# Estimates from a network trained on simulations for real and hypothetical materials (not calculations)

With ML-DFT-r2SCAN, we obtain for Cs7KRb8Ca16H48 [P4mm] an electronic permittivity by r2SCAN of 3.1. Calculations on the TaSe2–MoSe2 monolayer interface with ML-r2SCAN+rVV10 yield a unrelaxed work of separation of 0.3 J/m².